Estimates, from a fitted model

For each compound: ML-estimated E_g [electron-volts]; ML-estimated heat of formation [eV per atom]
GePbSe3 1.56, -0.41
Sr10Ge16(B2O17)3 5.27, -2.5
Ca2TmNbS6 1.48, -1.9
Al2ZnSn3Te9O28 4.04, -1.6
Li3Al3Ge7S20 3.37, -0.8
Ca4Nd6O13 4.97, -3.5
Co12SrO19 0.82, -1.4
Bi0.35As1.65Se3 1.29, -0.16
Ga0.82CuAl0.18S2 [I-42d] 2.60, -0.79
Al0.7Mn0.3F2.62O0.49H0.49 4.07, -3.1
La4GaFeS9 1.69, -2.0
Tb4Zr(SeO)4 1.20, -3.0
CeSi5NiH2N9 3.15, -1.1
Sr3Nb2HgO9 3.45, -2.9
Er2MgTe4 1.59, -1.4
K2Al2GeSe6 2.50, -1.1
Li2Cd(SeO3)2 4.88, -1.5
Fe6Zn3WO15 1.91, -1.8
VInRe2O8 0.65, -1.9
K4Be(SiSe3)2 3.08, -1.2
GdCrO2.55Cl0.45 2.60, -3.0
Sb1.2As0.8Te3 0.40, -0.10
CsCeTeSe 2.23, -1.9
Cd0.5Zn0.4S0.5Se0.6 2.18, -0.75
MoWO5 1.34, -2.1
CaMn2As1.5Sb0.5 0.89, -0.72
ZnIn2S3.14Te0.86 [I-42m] 2.20, -0.75
Ba3GaSb3 0.65, -1.0
ZrP2S7 2.23, -0.77
Gd4InSbS9 2.11, -1.7
SmCuCo5O10 0.66, -1.6
Li2ZnCu2O4 1.95, -1.5